Formula & Theory & Remark & Work of separation [J/m²] \\
\hline
Ti2O(0001) grown on InP(110), lattice match 3 & ML-r2SCAN+rVV10 & this method failed a lab check & 3.01 \\